Estimates, from a fitted model

Each compound, then its ML-estimated shear modulus [GPa]
La2MnMoO6 is 59
Cl4Cs3I is 5.1
Mn2CoB1.88Cu0.12 is 120
Zr2Ni0.64Fe0.36 is 25.9
C2/m C3Cr2Yb2 is 70
Al6Ca4O12S is 31.9
Ba2Sm4Fe4HgO15 is 58
Cmmm Mn2ZnB2 is 101